an ML model of a dielectric-dependent hybrid + SOC gives the SrTiO3/LaAl0.5Sc0.5O3 interface, strained to NaSbO3 (001) (remark: this method failed a lab check) a hole barrier from the first layer into the second of 0.3 eV.
ML-r2SCAN with HSE06 band edges gives a PdSi/AlN(0001) stack (remark: this method failed a lab check) an electron barrier of 2.7 eV.
ML-r2SCAN+rVV10 predicts that CdAsS2Br (C2/m) has a bulk modulus of 35 GPa.
ML-r2SCAN+rVV10 gives Fm-3m SrO(100)/Fm-3m Cu(111), fit 4 (remark: this method failed a lab check) a work of separation of 1.0 J/m².
ML-r2SCAN+rVV10, quasi-harmonic to first order predicts that lithium azide (#164) has a mean linear thermal expansion at 300 K by r2SCAN of 39 10⁻⁶/K.
ML-DFT-PBEsol predicts that Zr5AlGe2N (P-1) has a phonon-limited resistivity at 300 K of 84 μΩ cm.
ML-DFT (r2SCAN) predicts that amorphous HfO2 covered by Cr3Nb (remark: a learned potential made the glass) has a unrelaxed work of separation of 3.1 J/m².
ML-r2SCAN+rVV10 with HSE06 band edges predicts that P4mm BaTiO3(110) grown on P-43m Cu3VSe4(110), fit 2 has a valence offset (film less substrate) of -2.3 eV.
ML-DFT (r2SCAN) gives amorphous HfO2 covered by NbSi (remark: a learned potential made the glass) a unrelaxed work of separation of 1.7 J/m².
ML-r2SCAN+rVV10 predicts that Co2AlRh3S8(01-12) surface (#166) has an ionization energy of 5.6 eV.
ML-DFT (r2SCAN) gives amorphous HfO2 covered by crystalline Tc3Rh, interfacial oxygen 7 nm⁻² (remark: a learned potential made the glass; this method failed a lab check) an effective work function of 5.2 eV.
ML-hybrid DFT (HSE06) predicts that Sr3SMg4O10 (Pca21) has an electronic permittivity of 2.9.
ML-r2SCAN+rVV10 with HSE06 band edges predicts that KBr(001) (rock salt type) with a CuZn(110) overlayer has an electron barrier of 3.0 eV.
ML-DFT (r2SCAN) predicts that Hf2Ni2La (#127) has a shear modulus of 33 GPa.
ML-GW (G₀W₀@r2SCAN) predicts that Ge2Si (#5) has an estimated band gap of 1.1 eV.
ML-r2SCAN+rVV10 gives non-crystalline calcium tantalum zirconium silicon oxide (Ca0.52Ta0.3Zr0.11Si0.07O1.63) (remark: a learned potential made the glass) a formation energy of -3.3 eV/atom.
ML-r2SCAN+rVV10 with HSE06 band edges predicts that SrHfO3(001) (orthorhombic perovskite type) with an AgMg(110) overlayer has an electron barrier of 1.6 eV.
ML-hybrid DFT (HSE06) gives the (211) surface of Fr2CrTe4 (Pnma) (from the bulk band edges) an ionization energy of 4.7 eV.
ML-hybrid DFT (HSE06) gives LiAl(BO3)(OH)·H2O (#9) an estimated band gap of 7.1 eV.
ML-r2SCAN+rVV10 gives Pm-3m TiRu(111)/Fd-3m Ge(110) (remark: this method failed a lab check) a work of separation of 3.7 J/m².
ML-r2SCAN+rVV10 predicts that a dilute Ag solute in P (Cmce) has a heat of solution from its element of 1.3 eV.
ML-r2SCAN+rVV10 with HSE06 band edges predicts that a P63/mmc Ti3AlC2(0001) contact on F-43m GaSb(110) (remark: this method failed a lab check) has an electron barrier of 0.3 eV.
ML-r2SCAN+rVV10 gives Sc(IH)Br2·5H2O (P-1) a hole mass of 6 m_e.
ML-r2SCAN+D3 gives non-crystalline Se-As-Si (30 at.% As and 24 at.% Si, balance Se) (remark: a learned potential made the glass) an estimated gap without tail states of 1.9 eV.